## CaIn2F8 (C2/m)
ML-r²SCAN shifted to the HSE06 gap results
optical anisotropy Δn in the long-wavelength limit: 0.03

## RbLuO2 (R-3m, #166)
ML-DFT (r2SCAN) results
reflectivity below the band gap: 0.09

## BaAu2 (P6/mmm, #191), neutral gold vacancy (V_Au), gold chemical potential at its upper limit
ML-DFT (r2SCAN) results
unrelaxed E_form: 1.1 eV

## Fe6Pd2B (Fm-3m, #225)
ML-DFT (r2SCAN) results
d(log moment)/d(log volume): 0.5

## ZnO (zinc(II) oxide) (F-43m, #216), indium substituting for zinc (In_Zn)
ML-r²SCAN with HSE06 band edges results
remark: further charges may be stable
E_CBM - E(1+/0): 0.0 eV

## Sc2V14Ir7PtS16 (P4/mbm, #127)
ML-DFT (r2SCAN) results
E_coh (SOC): 5.3 eV/atom

## Sr2Cu5Al5 (Pmmm, #47)
ML-DFT (r2SCAN) results
atomization energy per atom: 3.7 eV/atom

## BiSb7S12 (C2/m, #12)
ML-r²SCAN and r²SCAN+rVV10 results
maximum polar-mode LO frequency ωLO: 334 cm⁻¹